Machine-learning estimates for materials that may not exist (not calculations):

Compound, Space group, Method, Average phonon frequency ⟨ω⟩ [cm-1]
PdTe2Br6, P-4, ML-r2SCAN+rVV10, 106
CuTi2S4, Fd-3m, ML-r2SCAN meta-GGA, 226
Gd3AuO6, Cmc21, ML-r2SCAN meta-GGA, 299
CaGe3O4, P-62c, ML-r2SCAN meta-GGA, 303
Fr4CdI6, P4/mnc, ML-r2SCAN+rVV10, 65.0
NbOs, P4/mmm, ML-r2SCAN meta-GGA, 141
BaLiNd2Te2O10, P-1, ML-r2SCAN meta-GGA, 329
filled skutterudite CeFe4Sb12, -, ML-r2SCAN meta-GGA, 146